a HfNi2Si2/O-terminated diamond(001) stack was studied in ML-r2SCAN meta-GGA, where its interface energy equals -3.20 J/m².
Within ML-r2SCAN meta-GGA, a HfNi2Si2/SiGe(001) stack is found to have an interface energy of 1.29 J/m².
Within ML-r2SCAN meta-GGA, a Hf2Ni/GaP(110) stack is found to have an interface energy of -0.26 J/m².
Within ML-r2SCAN meta-GGA, a ScIr2/Si(001) stack, with Ge segregation is found to have an interface energy of -0.21 J/m².
Pd2Ga on CdTe(001) was studied in ML-r2SCAN meta-GGA, where its interface energy equals 0.82 J/m².
Within ML-r2SCAN meta-GGA, a CuS/Si(001) stack, with Mo segregation is found to have an interface energy of 0.33 J/m².
Within ML-r2SCAN meta-GGA, VSb2 on diamond(001) is found to have an interface energy of 4.18 J/m².
Within ML-r2SCAN meta-GGA, a Hf/AlGaN2(10-10) stack is found to have an interface energy of -2.17 J/m².